# Estimates from a network trained on simulations for possibly hypothetical materials

Q: What does ML-DFT-r2SCAN give for orthorhombic Zn₄Ti₃ [Immm]?
A: The elastic tensor component C33 is 188 GPa.

Task: estimate the ML-r²SCAN+rVV10 result for KLiTcBr6 [P-31c].
Answer: elastic tensor component C33 23 GPa